Approximate values from a learned model (not first-principles results)

We ran ML-HSE06 hybrid DFT on tetragonal RbInGeC$_{4}$N$_{8}$ (space group I$\bar{4}$) and found that its estimated bandgap is 4.9 eV. When Rb2NaFeO3 (space group Cmme) is calculated with ML-r2SCAN+U and HSE06, the high-frequency dielectric constant is 3.1. When orthorhombic Sr$_{3}$GeO (space group Pnma) is calculated with ML-HSE06 with spin-orbit coupling where it matters, averaged at 300 K, over all directions, the ⟨m$_{h}$*⟩ (HSE06) is 0.22 m0. When a missing Mg atom in triclinic Mg$_{3}$Lu$_{2}$O$_{6}$ (space group P1) is calculated with ML-HSE06 hybrid DFT (remark: further charges may be stable), the acceptor level (0/-) above E$_{v}$ is 0.8 eV. We ran ML-r2SCAN+rVV10 with HSE06 band edges on a Co(0001) coating on Hf-terminated SrHfO$_{3}$(101) and found that its n-type barrier height is 2.7 eV. We ran ML-HSE06 hybrid DFT on tetragonal LaCo$_{2}$PRhN$_{4}$ (space group P4mm) and found that its estimated bandgap is 0.0 eV. We ran ML-r2SCAN+rVV10 with HSE06 band edges on N on the Te site in monoclinic Ga$_{6}$CaTe$_{10}$ (space group C2) (growth conditions giving the lowest defect formation energy) (remark: further charges may be stable) and found that its defect formation energy at mid-gap is 1.7 eV. When Hf2SiTe5S (space group Cc) is calculated with ML-r2SCAN+D4, the bulk elastic modulus is 25 GPa. We ran ML-r2SCAN+rVV10 on Y(0001) on NiSi2(110) (fluorite structure) (remark: this method failed a lab check) and found that its interfacial cleavage energy is 3.4 J m⁻². When rhombohedral RhIrNiY$_{4}$ (space group R$\bar{3}$m) is calculated with ML-r2SCAN meta-GGA, the plasma frequency is 4.1 eV. When PbTiO3/LaLuO3 on Ba0.5Sr0.5TiO3(001) is calculated with an ML model of a dielectric-dependent hybrid+SOC (remark: this method failed a lab check), the VBO (PbTiO$_{3}$ relative to LaLuO$_{3}$) is 0.6 eV. When cubic Ni$_{3}$Mo (space group Pm$\bar{3}$m) is calculated with ML-r2SCAN, quasi-harmonic to first order, the r²SCAN orientation-averaged coefficient of linear thermal expansion at 300 K is 9 10⁻⁶/K.